Machine-learning estimates, not calculations

Co₂AlSi₂(112̄0)/strontium fluoride (110)
functional: surrogate r2SCAN+rVV10
remark: this method failed a lab check: work of separation
ideal work of separation (W_sep): 0.56 J m-2

barium orthovanadate (011̄5)/Cu₂ZnSiTe₄(103)
functional: surrogate r2SCAN+rVV10
ideal work of separation (W_sep): 0.81 J m-2

hexagonal carbon(0001)/titanium dioxide (100) (P4₂/mnm)
functional: surrogate r2SCAN+rVV10
remark: this method failed a lab check: work of separation
ideal work of separation (W_sep): 0.29 J m-2

Pm-3m Ni3Ge(100) on Pbam Ti9Se2(010)
functional: surrogate r2SCAN+rVV10
ideal work of separation (W_sep): 4.1 J m-2